Rough figures, taken from calculations and perturbed at random.

Based on approximate HSE06 hybrid DFT, the migration barrier (along [0 0 1]) for interstitial Fe (Fe_i) diffusion in GeO2 (P42/mnm, rutile, +3 charge state, unpaired electrons: 1) (remark: By the program's test, r2SCAN's top is a crossing of two electronic states, and not a smooth saddle; If the spin changes on the way, to 3 unpaired electrons, the barrier in r2SCAN in the smaller cell could be as low as 1.03 eV; If the spin changes on the way, to 5 unpaired electrons, the barrier in r2SCAN could be as low as 0.42 eV; In HSE06 the form with 5 unpaired electrons is 0.19 eV lower, and its own barrier is 0.32 eV) is estimated at 1.7 eV.
In this work, the migration barrier (within the (0 0 1) plane) for Ta migration by the interstitial mechanism in YOF (R-3m, rhombohedral, charge +5) (remark: In r2SCAN a form with the displaced host atom further from the guest, or the host further rearranged, lies up to 0.3 eV below the lowest compact form; In r2SCAN the search met a form with two or more host atoms on other elements' sites, 3.6 eV under the path's top; The r2SCAN search in 96 sites also met a path whose top is at only about 2.0 eV) at the approximate HSE06 hybrid DFT level is about 3.5 eV.
Approximate HSE06 hybrid DFT migration barrier (within the (0 0 1) plane) for interstitial Mo (Mo_i) diffusion in SnO (P4/nmm, tetragonal, +2 charge state, unpaired electrons: 2) (remark: The search reached its limit of time before it had tried every likely hop, so a lower path is likelier than usual): 1.34 eV.
Method: approximate HSE06 hybrid DFT; property: migration barrier (along [0 1 0]); structure: interstitial Na (Na_i) diffusion in YF3 (Pnma, orthorhombic, +1 charge state); value: 0.91 eV.
Density functional theory with approximate HSE06 hybrid DFT puts the migration barrier (in all three dimensions) for interstitial P (P_i) diffusion in LaAlO3 (R-3c, rhombohedral, -1 charge state) (remark: r2SCAN's barrier changed by -0.32 eV from the smaller supercell to the larger, so it may not be converged in the cell's size) at about 0.92 eV.
The migration barrier (in all three dimensions) for vacancy-assisted diffusion of substitutional F on O sites in MgO (+3 charge state) (remark: The guest and the vacancy have formal charges of one sign, so they may repel, and be kept together only by the definition), according to approximate r2SCAN meta-GGA, is 1.6 eV.
For interstitial Ta (Ta_i) diffusion in BAs (F-43m, zinc-blende, +1 charge state), the migration barrier (in all three dimensions) at the approximate r2SCAN meta-GGA level of theory is about 2.9 eV.
Next is interstitial Br (Br_i) diffusion in ordered In0.5Ga0.5As (P-4m2, ordered zinc-blende, +1 charge state), where approximate HSE06 hybrid DFT puts the migration barrier (within the (0 0 1) plane) at about 1.7 eV.
Within the approximate r2SCAN meta-GGA approximation, the migration barrier (in all three dimensions) for interstitial In (In_i) diffusion in C (Fd-3m, diamond-cubic, +1 charge state) (remark: In r2SCAN a form with the displaced host atom further from the guest, or the host further rearranged, lies up to 0.6 eV below the lowest compact form; At the highest saddle the closed shell isn't the lowest electronic state; If the spin changes on the way, to 2 unpaired electrons, the barrier in r2SCAN could be as low as 4.68 eV; If the spin changes on the way, to 2 unpaired electrons, the barrier in HSE06 could be as low as 4.81 eV) takes the value about 4.49 eV.
In the case of interstitial N (N_i) diffusion in C (Fd-3m, diamond-cubic, neutral, unpaired electrons: 1), the migration barrier (in all three dimensions) from approximate r2SCAN meta-GGA is 1.98 eV.
[approximate r2SCAN meta-GGA] The migration barrier (in all three dimensions) for vacancy-assisted diffusion of substitutional Fe on Ga sites in GaSb (-3 charge state, unpaired electrons: 5) is about 1.52 eV.
Density functional theory with approximate r2SCAN meta-GGA puts the migration barrier (along [0 0 1]) for Sn migration by the vacancy mechanism in ZrO2 (P21/c, monoclinic, on Zr's site, paired with a vacancy of Zr, charge -4) at 2.52 eV.
Q: What is the approximate r2SCAN meta-GGA migration barrier (within the (0 0 1) plane) for interstitial Sb (Sb_i) diffusion in BN (P63/mmc, hexagonal, -1 charge state) (remark: The lowest form's or the saddle's largest moves, in the smaller cell and then in HSE06, add up to over 0.8 Å, so HSE06's value is less sure)? A: about 0.27 eV.
Here the migration barrier (within the (0 0 1) plane) for interstitial Ru (Ru_i) diffusion in YOF (R-3m, rhombohedral, +2 charge state) (remark: r2SCAN's barrier changed by +0.42 eV from the smaller supercell to the larger, so it may not be converged in the cell's size; In r2SCAN the search met a form with two or more host atoms on other elements' sites, 3.0 eV under the path's top; If the spin changes on the way, to 2 unpaired electrons, the barrier in r2SCAN could be as low as 4.18 eV; If the spin changes on the way, to 2 unpaired electrons, the barrier in HSE06 could be as low as 4.18 eV) is given by approximate r2SCAN meta-GGA as 5.0 eV.
